Surrogate-model predictions

Calculations on the Sn_Ti-Ta_Ti complex in anatase TiO2 (I41/amd) with estimated HSE06 yield a binding energy associated with Sn_Ti(0) + Ta_Ti(+1) → Sn_Ti–Ta_Ti(+1) of -0.04 eV.